Estimates, from a fitted model

For each compound: ML-estimated tensile modulus [GPa]; ML-estimated modulus of rigidity [GPa]; ML-estimated Debye temperature [K]; ML-estimated volume per atom [Å³]; ML-estimated formation energy [eV/atom]
GdCoO3 (gadolinium cobalt oxide) | 236 93 463 10.54 -2.59
Cd3Fe2S5 (cadmium iron sulfide) | 54 19.6 236 22.2 -0.67
europium disilicate (Eu2Si2O7) | 151 54 429 12.97 -3.37
LuF2 | 100 38.7 295 14.08 -3.63
Mg3C2 (magnesium carbide) [No. 62] | 156 66 674 13.06 0.00
Ti0.04Ta0.96C | 512 220 602 10.98 -0.74
zirconium pyroarsenate (ZrAs2O7) | 111 42.7 432 14.89 -2.16
CoB2Os2 | 354 141 401 10.12 -0.20
Zn0.22Ni0.74Pt0.988Mn0.052 | 215 81 296 13.43 -0.23
intermetallic Ho2MnAu | 85 31.9 203 22.3 -0.48
Co4Sb10.54Sn1.46 [No. 204] | 147 60 298 22.5 -0.15
TbLuO3 | 200 79 395 13.77 -3.87
Yb3Y2 | 29.3 12.1 138 38.7 -0.04
intermetallic Bi2RuNd6 | 63 23.5 174 29.6 -0.63
intermetallic TaMoNb | 188 68 307 17.21 -0.12
zinc monoiodide (ZnI) [No. 123] | 25.4 9.8 146 32.2 -0.59
intermetallic ZnFe | 140 52 372 12.98 -0.04
intermetallic Cu0.9Al0.1 | 138 52 344 12.05 -0.08
Ca2S (calcium sulfide) | 48.2 19.5 330 29.2 -1.64
GdCrS3 (gadolinium chromium sulfide) | 121 51 356 18.52 -1.61
Ba2RhC (barium rhodium carbide) | 39.2 14.7 159 28.2 -0.26
HfNbTaIrZrC5 | 375 153 488 11.69 -0.70
Zr0.92Y0.08O1.926 | 217 83 553 11.58 -3.80
intermetallic Hf0.55Ti0.45 | 124 47.3 264 20.2 -0.03
MnAl3AgAs4 | 78 30.2 282 21.7 -0.43
TaNd2CrSe3S4 | 86 35.0 257 21.7 -1.56
Zr0.13Ta0.87O0.96 (zirconium tantalum oxide) | 317 124 418 12.24 -2.26
BaTi4H4O6 | 154 62 503 10.33 -2.21
intermetallic AgGa3 | 64 22.4 236 18.19 -0.03
Si2Os3 | 310 118 329 13.51 -0.25
intermetallic Fe0.85Cr0.15Li0.97 | 54 21.4 323 14.90 0.14
Ta1.42Ti6.58O0.02 (tantalum titanium oxide) | 110 41.3 282 17.58 -0.02